| formula | symmetry | system | theory | remark | result |
|---|---|---|---|---|---|
| Bi1 O14 Ru1 Y6 | P4/m | - | ML-HSE | - | clamped-ion dielectric permittivity ε(∞) 4.94 |
| In0.3125Ga0.6875As0.375Sb0.625/CdS0.875Se0.125 on InAs(001) | - | - | ML-HSE06+SOC | this method failed a lab check | valence band offset E_v(In₀.₃₁₂₅Ga₀.₆₈₇₅As₀.₃₇₅Sb₀.₆₂₅) − E_v(CdS₀.₈₇₅Se₀.₁₂₅) 1.58 eV |
| Al2 Ru9 Ti3 Zn4 | P4/mmm | - | ML-r²SCAN | - | bulk modulus B 214 GPa |
| Ag3 Li1 Se2 | P3̄m1 | - | ML-optB88-vdW | - | predicted band-gap energy 0.06 eV |
| magnesium difluoride (MgF₂) | P1 | - | ML-r²SCAN | - | clamped-ion dielectric permittivity ε(∞) 1.87 |
| tetragonal Ba₄Sb₂O (001) on a Tm₂O₂Te (011̄1) (P3̄m1) substrate | - | - | ML-r2SCAN+rVV10 | this method failed a lab check | work of separation (WoS) 0.62 J/m² |
| Pt₃Te₄/3C-SiC (001) | - | - | ML-r²SCAN | - | interface energy 1.04 J/m² |
| amorphous As12Si14S74 | - | - | an ML model of a learned potential | - | volumetric mass density 2.07 g/cm^3 |
| SrLaNaS3 | Pnma | - | ML-r²SCAN | - | clamped-ion permittivity ε_∞ computed with the r2SCAN functional 4.83 |
| As4 Cu1 Si2 Tl1 | Pc | - | ML-r²SCAN | - | heat of formation -0.05 eV per atom |
| In1 Li1 Pd2 (221) | Fm3̄m | - | ML-r²SCAN | - | E_vac − E_F 3.90 eV |
| Ag1 Ga1 Rh2 S4 | I4̄2m | - | ML-vdW-DF-cx | - | heat of formation -0.39 eV per atom |
| Bi2GaZrVO9 | Cm | (010) surface | ML-r2SCAN+rVV10 | - | surface energy 1.04 J/m² |
| In4 Ni5 | C2/m | - | ML-r²SCAN | - | heat of formation -0.11 eV per atom |
| dysprosium sesquioxide (Dy₂O₃) | P3̄m1 | - | ML-r²SCAN | - | Tr(κ_L)/3 of the isotopically pure material at 300 K (BTE, r2SCAN functional) 6.0 W m⁻¹ K⁻¹ |
| Ge1 Mn1 O6 Sc2 | R3 | - | ML-r2SCAN+U and HSE06 | - | static dielectric constant κ 15.4 |